Estimates, from a fitted model

For each compound: ML-estimated band gap [eV]; ML-estimated formation enthalpy [eV/atom]; ML-estimated thermal conductivity [W/(m K)]; ML-estimated Debye characteristic temperature [K]; ML-estimated zero-frequency dielectric constant
KV2Br3O13 = 2.4, -0.86, 1.27, 270, 11.4
Cs0.25K2.75TlF6 (space group P21/c) = 5.1, -2.61, 1.25, 223, 6.6
AgAl0.85In0.15Te2 = 2.0, -0.41, 0.83, 180, 9.3
Cs2NaVBr6 (space group Fm-3m) = 2.2, -1.72, 0.62, 140, 6.8
Cd0.05Pb0.95I2 = 2.5, -0.60, 0.487, 102, 20.6
Lu0.9Gd0.1NO4 = 4.6, -1.81, 3.00, 330, 8.1
Ge0.95Si0.05O2 = 5.0, -2.00, 12.2, 424, 7.8
Cd2In2Se5 = 1.8, -0.64, 1.51, 175, 12.3
RbGeS2 = 2.9, -0.94, 1.21, 182, 8.2
In0.1Ga0.9CuTe2 = 1.3, -0.36, 4.53, 224, 12.1
SnSiS3 = 2.6, -0.68, 1.71, 225, 13.2
Be2GeS4 = 3.1, -0.89, 7.1, 449, 8.0
Mo0.95W0.05Se1.72O0.28 = 1.5, -0.86, 13.8, 256, 13.7
Ba0.06Cs0.94F = 9.3, -2.92, 0.67, 168, 8.0
Dy3La5O12 = 5.1, -3.80, 2.97, 371, 20.6
BaMg9Fe2As8 = 0.77, -0.73, 2.26, 321, 16.5
BaRb2Hf0.7Sn0.3Se4 = 2.3, -1.63, 0.54, 159, 10.2
CdAl2TeSe3 (space group P1) = 2.8, -0.88, 1.47, 225, 9.1
BaCu2Se0.04Te1.96 = 1.2, -0.85, 0.58, 188, 17.1
RbPb2Cl5 = 4.4, -1.50, 0.472, 147, 23.5
Si0.54Sn0.46Se2 = 2.1, -0.48, 1.58, 180, 10.0
Rb2SiP2Se6 = 2.1, -0.69, 0.71, 153, 9.5
Sn0.16Ge0.84Se = 1.0, -0.30, 0.76, 208, 32.1
Ca3BiCN0.4P0.6Cl2 = 1.6, -1.40, 1.27, 240, 13.9